Surrogate-model predictions

compound	space group	system	theory	remark	result
θ-Al2O3	C2/m	Cu substituting for Al directly beside interstitial Ni	surrogate HSE06	shallow levels aren't counted	position of the +1/0 level above the VBM 2.16 eV
bulk hexagonal BN	-	F_i interstitial beside Ti in place of one B atom	ML-predicted HSE06	shallow levels aren't counted	0/-1 ionization level above the VBM 4.02 eV